To the reader: each result here is what a machine-learned model estimates the named functional would give, not a calculation or measurement. Some random noise has been added.

Modelling the In(101)/TaN-ended ε-Fe2N-type Ta2N(-12-11) boundary decorated with 7.8 B atoms per square nanometre (remark: this method has passed no lab check, and failed one on pairs that react) with ML-r2SCAN+rVV10, one finds that the film-substrate work of separation (including relaxation, with the impurity remaining on the surface where it is more stable) is about 1.9 J/m2.
For one Li atom in place of a host Ge atom as a nearest neighbour of the H_Ge substitutional defect in germanium (remark: all defects neutral), the binding energy expected from ML-HSE06 is 1.7 eV.
The value we adopt for the ML-HSE06 pair binding energy of the C_i defect and Ag on the Ge sublattice side by side in quartz-type GeO2 (remark: all defects neutral) is 4.1 eV.
For a system consisting of the first-neighbour pair formed by an interstitial O atom and the Hf-on-Si substitution in SiGe (F-43m) (remark: all defects neutral), the ML-HSE06 defect-pair binding energy is 1.3 eV.
According to ML-HSE06, the neutral binding energy (referenced to the two isolated neutral defects, positive if pairing is favoured) for substitutional Ru adjacent to an extra B atom between lattice sites in Ge (Fd-3m) equals 2.9 eV.
Evaluating the association energy (energy released on pairing, with all species neutral) for the nearest-neighbour configuration of one N atom in place of a host Ge atom and an interstitial Zn atom in germanium with ML-HSE06 gives about 2.6 eV.
